Compound, Symmetry, Theory, Estimated energy gap [eV]
Cu2Zr3P6TeO24, R3, ML-HSE, 2.8
YbScSe2, "R-3m, #166", ML-HSE, 0.0
Mg3CdGa2Si4As10, I-42m, ML-GW (G₀W₀@r²SCAN), 1.8
Cu6Eu6O17, "P312, #149", ML-HSE, 0.0